Rough figures, taken from calculations and perturbed at random.

We consider migration of the Cl_{O}–V_{O} pair in HfSiO4 (I4_1/amd, No. 141, zircon-type, charge state +3), for which the approximate r2SCAN top of the highest hop in which the guest moves is about 3.01 eV.
Result for migration of the In_{Hf}–V_{Hf} pair in HfO2 (P2_1/c, No. 14, monoclinic, charge state -5) (remark: The guest and the vacancy have formal charges of one sign, so they may repel, and be kept together only by the definition), approximate HSE06 level, top of the highest hop in which the guest moves: 1.3 eV.
At the approximate r2SCAN level, the top of the highest hop in which the guest moves for migration of the As_{Si}–V_{Si} pair in SiC (P6_3mc, No. 186, 4H, charge state +1) (remark: The program warned of excitonic_instability at the lowest form or on the highest hop, so an electronic state may not be the lowest; At the highest saddle the closed shell isn't the lowest electronic state; If the spin changes on the way, to 2 unpaired electrons, the barrier in r2SCAN could be as low as 5.51 eV) is 5.67 eV.
Approximate r2SCAN | migration of the Al_{Zn}–V_{Zn} pair in ZnO (P6_3mc, No. 186, wurtzite, charge state -1) | top of the highest hop in which the guest moves | about 1.83 eV
Approximate r2SCAN predicts the top of the highest hop in which the guest moves for migration of the P_{Si}–V_{Si} pair in NiSi2 (Fm-3m, No. 225, fluorite-type) to be 1.25 eV.
If approximate HSE06 is used for migration of the Ta_{Hf}–V_{Hf} pair in HfO2 (Pca2_1, No. 29, polar orthorhombic, charge state -3), the resulting top of the highest hop in which the guest moves is 2.03 eV.
What does approximate HSE06 give for the top of the highest hop in which the guest moves of migration of the Cl_{O}–V_{O} pair in SrTiO3 (I4/mcm, No. 140, tetragonal, charge state +3) (remark: The guest and the vacancy have formal charges of one sign, so they may repel, and be kept together only by the definition)? about 0.1 eV.
With approximate r2SCAN, the top of the highest hop in which the guest moves for Nb migration by the vacancy mechanism in NiSi (Pnma, orthorhombic, on Ni's site, paired with a vacancy of Ni) is 1.33 eV.
Density functional theory with approximate HSE06 puts the top of the highest hop in which the guest moves for migration of the Hf_{Y}–V_{Y} pair in Y2O3 (Ia-3, No. 206, bixbyite, charge state -2) at about 3.2 eV.
We consider migration of the Ga_{B}–V_{B} pair in BAs (F-43m, No. 216, zinc-blende, charge state -3) (remark: The r2SCAN search in 216 sites also met a path whose top is at only about 3.4 eV), for which the approximate r2SCAN top of the highest hop in which the guest moves is about 1.89 eV.
System: migration of the Sb_{As}–V_{As} pair in AlAs (F-43m, No. 216, zinc-blende, charge state -1); functional: approximate HSE06; top of the highest hop in which the guest moves: 2.14 eV.
The approximate r2SCAN number for the top of the highest hop in which the guest moves of Cl migration by the vacancy mechanism in WS2 (P63/mmc, bulk 2H, on S's site, paired with a vacancy of S, charge +1) (remark: At the highest saddle the closed shell isn't the lowest electronic state) is 3.43 eV.
Within approximate r2SCAN, the top of the highest hop in which the guest moves for migration of the Sc_{Zn}–V_{Zn} pair in ZnO (P6_3mc, No. 186, wurtzite, charge state -1) comes to about 0.4 eV.
When migration of the C_{O}–V_{O} pair in Y2O3 (Ia-3, No. 206, bixbyite, charge state 0) is treated with approximate HSE06, the top of the highest hop in which the guest moves is 2.7 eV.
